Machine-learning estimates, not calculations

formula; functional; remark; result
P4/mmm TiAl(001) on R-3m AgScO2(01-12); ML-predicted r2SCAN+rVV10; this method failed a lab check: work of separation; interface separation energy 3 J/m2
orthorhombic Ni₃B(011) on a tetragonal Ba₃SiO₅(112) substrate; ML-predicted r2SCAN+rVV10; this method failed a lab check: work of separation; interface separation energy 1.1 J/m2
orthorhombic YGe(010) on a rhombohedral RbNdSe₂(101̄1) substrate; ML-predicted r2SCAN+rVV10; this method failed a lab check: work of separation; interface separation energy 0.8 J/m2
rhombohedral AgScO₂(0001) on a rhombohedral KLaS₂(0001) substrate; ML-predicted r2SCAN+rVV10; -; interface separation energy 1.7 J/m2
cubic ErSb(100) on a cubic Ti₂C(100) substrate; ML-predicted r2SCAN+rVV10; -; interface separation energy 2.2 J/m2
Pd(111) on TaN(110) (rock salt type); ML-predicted r2SCAN+rVV10; this method has passed no lab check, and failed one on pairs that react; work of interfacial separation per unit area 4.4 J/m2
Pm-3m LuPd(110) on P4/mmm FePt(100); ML-predicted r2SCAN+rVV10; -; interface separation energy 3.6 J/m2
orthorhombic YSi(111) on a cubic NbIr₃(100) substrate; ML-predicted r2SCAN+rVV10; -; interface separation energy 4.7 J/m2
orthorhombic Pd₇Se₄(010) on a cubic MgS(100) substrate; ML-predicted r2SCAN+rVV10; this method failed a lab check: work of separation; interface separation energy 0.9 J/m2
Pm-3m HfIr3(100) on I-42d ZnGeAs2(100); ML-predicted r2SCAN+rVV10; this method failed a lab check: work of separation; interface separation energy 3.5 J/m2
hexagonal PtSb(101̄0) on a rhombohedral RbHoSe₂(101̄1) substrate; ML-predicted r2SCAN+rVV10; this method failed a lab check: work of separation; interface separation energy 0.5 J/m2
hexagonal C(0001) on a cubic YH₂(110) substrate; ML-predicted r2SCAN+rVV10; -; interface separation energy 1 J/m2
orthorhombic KNbO₃(010) on a cubic MgAl₂O₄(110) substrate; ML-predicted r2SCAN+rVV10; -; interface separation energy 2.5 J/m2
hexagonal ZrTe(101̄0) on an orthorhombic Ru₅Si₃(100) substrate; ML-predicted r2SCAN+rVV10; -; interface separation energy 2 J/m2
Fd-3m LaRu2(100) on Pnma IrGe(011); ML-predicted r2SCAN+rVV10; -; interface separation energy 3.4 J/m2
Fm-3m NiSi2(111) on Fd-3m LaNi2(111); ML-predicted r2SCAN+rVV10; -; interface separation energy 2.9 J/m2
Fd-3m ZnGa2O4(100) on Fm-3m AgBr(100); ML-predicted r2SCAN+rVV10; -; interface separation energy 0.8 J/m2
tetragonal MnIr(110) on an orthorhombic NbB(111) substrate; ML-predicted r2SCAN+rVV10; -; interface separation energy 4.5 J/m2
Fe(110) on orthorhombic perovskite-type YAlO₃(100); ML-predicted r2SCAN+rVV10; this method failed a lab check: a work of adhesion's change between two substrates; work of interfacial separation per unit area 1.7 J/m2
P-6m2 LiPd(0001) on Fd-3m LaNi2(111); ML-predicted r2SCAN+rVV10; -; interface separation energy 2.9 J/m2
hexagonal LaCu₂(101̄1) on a cubic Ta(100) substrate; ML-predicted r2SCAN+rVV10; -; interface separation energy 2.9 J/m2
cubic Ir₃Ge₇(100) on an orthorhombic RuSb₂(010) substrate; ML-predicted r2SCAN+rVV10; this method failed a lab check: work of separation; interface separation energy 2.3 J/m2
cubic Pd(100) on a hexagonal MoP(0001) substrate; ML-predicted r2SCAN+rVV10; -; interface separation energy 5 J/m2
monoclinic ZnAs₂(100) on a cubic Cu₃NbSe₄(100) substrate; ML-predicted r2SCAN+rVV10; -; interface separation energy 0.7 J/m2
rhombohedral RbTbS₂(101̄4) on a cubic KCl(110) substrate; ML-predicted r2SCAN+rVV10; -; interface separation energy 0.4 J/m2
monoclinic ZrSe₃(001) on an orthorhombic FeAs₂(010) substrate; ML-predicted r2SCAN+rVV10; -; interface separation energy 0.3 J/m2
cubic YbIn(111) on a monoclinic CaAl₄O₇(100) substrate; ML-predicted r2SCAN+rVV10; this method failed a lab check: work of separation; interface separation energy 1.4 J/m2
cubic NdTe(100) on a hexagonal TaS₂(0001) substrate; ML-predicted r2SCAN+rVV10; -; interface separation energy 1.4 J/m2
P63/mmc Mo2GaC(0001) on Pm-3m NbO(110); ML-predicted r2SCAN+rVV10; -; interface separation energy 2.6 J/m2
Pm-3m TiIr3(110) on I4/mmm NbPd3(112); ML-predicted r2SCAN+rVV10; -; interface separation energy 4.5 J/m2
orthorhombic NiSi(111) on a tetragonal CuPN₂(110) substrate; ML-predicted r2SCAN+rVV10; this method failed a lab check: work of separation; interface separation energy 2.5 J/m2
Immm Li2PdO2(001) on Pnma SrCaSi(101); ML-predicted r2SCAN+rVV10; -; interface separation energy 1.2 J/m2